KBa23Bi15O60(SO4) (space group R3m), (01-15) surface | ML-r2SCAN meta-GGA | γ_surf 0.60 J/m2
La0.5Y0.5Ga0.25Sc0.75O3/PbSnO3 heterostructure, (001) orientation, at the in-plane lattice constant of GdScO3 | an ML model of a dielectric-dependent hybrid with spin–orbit coupling (remark: this method failed a lab check) | valence band lineup (La0.5Y0.5Ga0.25Sc0.75O3 measured from PbSnO3) -0.56 eV
Y2GeS5 (space group No. 55) | ML-r2SCAN meta-GGA | plasma energy 0.57 eV
largely disordered RuTl on top of HfO2 | ML-r2SCAN meta-GGA (remark: a learned potential made the glass; this method failed a lab check) | effective work function (EWF) 4.17 eV